Approximate values from a learned model for known or invented materials.

With ML-r2SCAN+rVV10, we obtain for Pb(001) deposited on Bi2O3(010) (bismite structure) (remark: this method failed a lab check) a work of separation of 0.34 J/m². With ML-DFT (r2SCAN), we obtain for K3Al4PO10 [P1, No. 1] (remark: without LO-TO splitting) a top optical phonon of 1093 cm⁻¹.